Compound  Symmetry  Functional  Remark  Result
melt-quenched amorphous Si0.47Mg0.27Al0.26O1.6  -  ML-HSE06  a learned potential made the glass  predicted E_gap (incl. tail states) 5.45 eV
(0 1 0) AlPt4Sc2Ge surface  #38  ML-r2SCAN  -  work function φ 4.30 eV
largely disordered Sc3Ni on an a-Al2O3 substrate, interfacial oxygen 4.5 nm⁻²  -  ML-r2SCAN  a learned potential made the glass  ideal work of separation with unrelaxed surfaces 3.59 J/m2
Al2Mg6Sr  #63  ML-r2SCAN+rVV10  -  bulk modulus B0 40.3 GPa